crystal	symmetry	system	theory	remark	transition level above valence band (0/-1) [eV]
BiGaTeO6	P312, No. 149	H replacing O	ML-HSE06	further charges may be stable	2.28